# Machine-learning estimates (not simulated directly)

ML-DFT (r2SCAN) predicts that Na2Ca3Si7 [P-62m] has a colour CIELAB (L*) of 68.0.
ML-DFT (r2SCAN) gives intermetallic ZrAlZn [Immm] a unscreened plasma energy of free electrons of 3.72 eV.
ML-DFT (r2SCAN) predicts that a neutral oxygen vacancy in La2HfO6 (lanthanum hafnium oxide) [P21/c] has a change of the net moment by a vacancy of -0.094 μB.
ML-DFT (r2SCAN) gives Ta3In3N8 (tantalum indium nitride) [Ccc2] (300 K) a lattice thermal diffusivity of 4.1 mm²/s.